Estimated by a model fitted to DFT

TmOI(001)/Cs2PtC2(10-10) junction
functional: ML-r2SCAN+rVV10
ideal work of separation (W_sep): 0.32 J/m²

Zr3AlN(001)/LaMg(110) junction
functional: ML-r2SCAN+rVV10
ideal work of separation (W_sep): 2.07 J/m²

MgAg(110)/W5Si3(100) junction
functional: ML-r2SCAN+rVV10
ideal work of separation (W_sep): 2.09 J/m²

Hf5Ge3(0001)/hexagonal YSi2(10-10) junction
functional: ML-r2SCAN+rVV10
ideal work of separation (W_sep): 2.93 J/m²

CoGe(001)/Mn2Au(001) junction
functional: ML-r2SCAN+rVV10
ideal work of separation (W_sep): 3.72 J/m²

Ta2B(101)–Ta(110) interface
functional: ML-r2SCAN+rVV10
remark: this method has passed no lab check, and failed one on pairs that react
separation work: 4.79 J/m²

Al(100)/TaON(100) junction
functional: ML-r2SCAN+rVV10
remark: this method failed a lab check: work of separation
ideal work of separation (W_sep): 1.58 J/m²

NbRu(101)/PtCoO2(0001) junction
functional: ML-r2SCAN+rVV10
ideal work of separation (W_sep): 6.59 J/m²

InAs(111)A/GaSb(111)A junction
functional: ML-r2SCAN+rVV10
ideal work of separation (W_sep): 1.53 J/m²

P41212 Ti5Si4(100) on P-3m1 CaZn2P2(0001)
functional: ML-r2SCAN+rVV10
remark: this method failed a lab check: work of separation
ideal work of separation (W_sep): 2.21 J/m²

Cmcm InPO4(011) on P63mc GaN(11-20)
functional: ML-r2SCAN+rVV10
ideal work of separation (W_sep): 1.11 J/m²

TiH2(101)/P(010) junction
functional: ML-r2SCAN+rVV10
remark: this method failed a lab check: work of separation
ideal work of separation (W_sep): 0.74 J/m²

BeS(110)/ZnV2O6(001) junction
functional: ML-r2SCAN+rVV10
ideal work of separation (W_sep): 0.73 J/m²

RhTe(10-10)/Cu6Sn5(100) junction
functional: ML-r2SCAN+rVV10
ideal work of separation (W_sep): 1.39 J/m²

BeTe(110)/CuGaSe2(101) junction
functional: ML-r2SCAN+rVV10
ideal work of separation (W_sep): 0.35 J/m²

Ni(111)/V3B4(001) junction
functional: ML-r2SCAN+rVV10
ideal work of separation (W_sep): 4.97 J/m²

Ac(100)/Ti3AlC2(0001) junction
functional: ML-r2SCAN+rVV10
ideal work of separation (W_sep): 2.31 J/m²

Ti2InN(0001)/BiOBr(001) junction
functional: ML-r2SCAN+rVV10
remark: this method failed a lab check: work of separation
ideal work of separation (W_sep): 1.63 J/m²

LaCuO3(01-12)/SrMoO4(001) junction
functional: ML-r2SCAN+rVV10
remark: this method failed a lab check: work of separation
ideal work of separation (W_sep): 1.09 J/m²

P4/mmm CoPt(101) on I4/mmm Sr2ZnN2(001)
functional: ML-r2SCAN+rVV10
remark: this method failed a lab check: work of separation
ideal work of separation (W_sep): 1.25 J/m²

Ti3AlN(111)/Pd2B(101) junction
functional: ML-r2SCAN+rVV10
ideal work of separation (W_sep): 4.37 J/m²

Ta2GaC(0001)/NbRh3(100) junction
functional: ML-r2SCAN+rVV10
ideal work of separation (W_sep): 6.11 J/m²

SrGd2O4(001)/Li2S(110) junction
functional: ML-r2SCAN+rVV10
ideal work of separation (W_sep): 0.64 J/m²

PrOI(001)/BaMg2Sb2(0001) junction
functional: ML-r2SCAN+rVV10
ideal work of separation (W_sep): 0.21 J/m²